# Predictions of a model fitted to DFT for possibly hypothetical materials

When cobalt at the tantalum position in ZnTa₂O₆ [P4₂/mnm] is calculated with ML-DD-RSH-CAM (remark: further charges may be stable), the (-1/0) acceptor level above the valence band is 1.49 eV.

We ran ML-DD-RSH-CAM on fluorine at the oxygen position in NASICON-type RbSn₂(PO₄)₃ (remark: further charges may be stable) and found that its (-1/0) acceptor level above the valence band is 7.01 eV.

When an oxygen interstitial in LaC₂AtO₆ [C2/c] is calculated with ML-r²SCAN with HSE06 band edges (remark: further charges may be stable), the (-1/0) acceptor level above the valence band is 1.50 eV.

We ran ML-DFT-HSE06 on Te on In's site in KInAl2Te4 [I422] (remark: further charges may be stable) and found that its (-1/0) acceptor level above the valence band is 0.86 eV.